Machine-learning estimates, not calculations

4H-SiC (P63mc), Al on C's site next to Cl on Si's site by ML-predicted HSE06 → pair binding energy for (Al(C)–Cl(Si))^{0} formed from Al(C)^{-1} + Cl(Si)^{+1} (> 0 is attractive) 2.43 eV